None of the values below was calculated or measured; each is a machine-learned estimate of what the named method would yield. Some random noise has been added.

Method: ML-predicted r2SCAN; property: relaxed adhesion energy (work per area to split the interface, minimized over which surface keeps the impurity); structure: a layer of V(110) on a substrate of fluorite-type PbF2(111) with B at 4.4 atoms per nm² sandwiched between them (remark: not checked against measurements); value: 1.5 J/m².
In this work, the relaxed work of separation (cost per unit area of detaching the film, with the impurity on the more favourable face) for the Bi(0001)/Ta-ended TaB2(0001) (aluminium diboride structure) stack with C at a dose of 5.7e14 cm^-2 between the layers (remark: this method has passed no lab check, and failed one on pairs that react) at the ML-predicted r2SCAN+rVV10 level is 1.3 J/m².
The ML-predicted r2SCAN+rVV10 number for the relaxed interfacial work of separation of the W(110)/rock salt-type MgO(110) stack with N impurities at 3.3e14 cm⁻² between the layers (remark: this method failed a lab check: a work of adhesion's change between two substrates) is 1.66 J/m2.
For the relaxed separation work (lower of the values for leaving the impurity on the film or on the substrate) of Al3Sc(111)/WSi-ended W5Si3(110) (W5Si3 structure) with 0.90 ML of Cl between film and substrate (remark: not checked against measurements), ML-predicted r2SCAN yields 1.61 J/m².
The ML-predicted r2SCAN+rVV10 prediction for the relaxed work of separation (impurity left on the energetically preferred surface) of the Cr(110)/sinoite-type Si2N2O(110) boundary decorated with 0.12 ML of N (remark: this method failed its lab check) is 2.2 J/m2.
ML-predicted r2SCAN+rVV10 puts the interfacial work of separation for the Ir(111)-on-HfO2(101) (tetragonal zirconia structure) interface carrying Cl at 6.7 atoms per nm² (remark: this method failed a lab check: a work of adhesion's change between two substrates) at about 0.42 J/m².
The ML-predicted r2SCAN+rVV10 functional places the work of separation for Co(0001) bonded to fluorite-type CaF2(111) with Mn impurities at 9.2e14 cm⁻² in between (remark: this method failed a lab check: a work of adhesion's change between two substrates) at 0.5 J/m².
ML-predicted r2SCAN+rVV10 predicts the work of separation (relaxed separated slabs minus the joined interface, per unit area, with the impurity on its preferred side) for the interface between Ag(111) and rutile-type RuO2(110) containing 3.4 atoms/nm² of S (remark: this method has passed no lab check, and failed one on pairs that react) to be 1.26 J/m².
The interfacial work of separation obtained with ML-predicted r2SCAN+rVV10 for a film of Cr(110) on lithium niobate-type LiTaO3(10-10) with S impurities at 5.0e14 cm⁻² at the interface (remark: this method failed a lab check: a work of adhesion's change between two substrates) is 0.6 J/m².
The ML-predicted r2SCAN+rVV10 separation energy per unit area (after relaxation, impurity kept on the side that minimizes the energy) for the CoAl(110)/FeB-type ZrSi(111) interface with 6.0e14 atoms/cm² of C (remark: this method has passed no lab check, and failed one on pairs that react) is about 3.3 J/m2.
In the case of the Ir(111)/Al-ended Ti3AlC2(0001) (312 MAX structure) stack with an amount of Zr equivalent to 0.44 ML between the layers (remark: not checked against measurements), the work of separation from ML-predicted r2SCAN is 2.5 J/m2.
ML-predicted r2SCAN+rVV10 predicts the interfacial work of separation for the Pd(001)/HfO2(111) (baddeleyite structure) stack with 5.1e14 Cl atoms per square centimetre between the layers (remark: this method failed a lab check: a work of adhesion's change between two substrates) to be 0.4 J/m2.
Property: impurity-modified work of separation; system: Ag(001)/anti-rutile-type Ti2N(101) with an amount of C equivalent to 0.70 ML between film and substrate (remark: not checked against measurements); ML-predicted r2SCAN value: about 1.2 J/m2.
The ML-predicted r2SCAN+rVV10 relaxed film-substrate work of separation for the interface between Cu(001) and rock salt-type VN(110) containing C at a dose of 4.9e14 cm^-2 (remark: this method has passed no lab check, and failed one on pairs that react) is 2.7 J/m2.
If ML-predicted r2SCAN is used for Pb(001)/LaB6(111) (calcium hexaboride structure) with a sheet density of 1.3e15 S atoms per cm² between film and substrate (remark: not checked against measurements), the resulting impurity-modified work of separation is 0.6 J/m2.
Property: work of adhesion (energy per area to part the interface into relaxed surfaces, leaving the impurity where the energy is lower); system: the interface between Mg(0001) and rhombohedral MoB2-type MoB2(10-14) containing a sheet density of 5.1e14 S atoms per cm² (remark: this method has passed no lab check, and failed one on pairs that react); ML-predicted r2SCAN+rVV10 value: about 1.12 J/m2.
